Estimates, from a fitted model

compound | ML-estimated band-gap energy [eV]
Y₂SeO₆ is 4.83
Ba₂Ga₂Se₅ (space group Pbca, #61) is 2.45
EuTmO3 is 3.89
Cd2Si2PAs3 is 1.82
SrSn₂Se₅ is 1.39
CuInS1.75Se0.25 is 1.35
BiI₀.₀₄Br₀.₉₆ is 0.29
Li2Ge2ZnS6 is 3.33
NaF₀.₉₅H₀.₀₅ is 10.69
EuZnGeSe4 is 2.15
K₂WC₄Br₂N₄ is 2.96
Cd₀.₆Zn₀.₄Ga₂Te₄ is 1.64
Dy3Pr0.03B0.97WO9 is 3.90
Ba₂ZnO₂Br₂ is 3.81
K₁.₉₅Rb₀.₀₅La₂Ti₃O₁₀ is 3.45
YMgP₀.₉₉As₀.₀₁O (space group R3̄m, #166) is 2.40
K₀.₈₅Na₀.₁₅DyC₂O₆ is 5.94
As₀.₇₅Sb₀.₂₅Se is 1.14
Li₀.₈K₀.₂I is 5.78
Cs₂Pd₀.₀₄Pt₀.₉₆Cl₆ (space group Fm3̄m, #225) is 2.09
ErV₂BiWO₁₁ is 2.56
Rb2ZnI2Br4 is 2.66
NaCaCO₃F is 6.78
TiS0.75Se0.25O is 0.83
SrAsS is 1.43
AlTlS2 is 2.74
ZnCe₂S₄ is 2.31
NdZnSb₀.₂P₀.₈O is 1.66
Gd2GeO5 is 5.49
Ba3P2 is 1.09
Tb₄GaYTe₉ is 0.76
Ge0.95O0.08Se0.92 is 1.25